Surrogate-model predictions for real and hypothetical materials (not first-principles results).

With ML-HSE06 hybrid DFT, we obtain for monoclinic C19H13IN2O2 [P21, No. 4] an estimated smallest valence-to-conduction band separation at the same k-point of 3.46 eV.
Calculations on Ca3Dy2WO9 [R-3] with ML-HSE06 hybrid DFT (remark: 4f levels left out) yield an estimated smallest valence-to-conduction band separation at the same k-point of 4.63 eV.